# Surrogate-model predictions for materials that may not exist

[ML-r2SCAN meta-GGA] AlTe3Zr (space group R3m): compression modulus = 22.4 GPa
[ML-r2SCAN meta-GGA] Y2Zn6Th2O6S7 (space group P-4m2), (110) surface: E_vac − E_VBM = 5.40 eV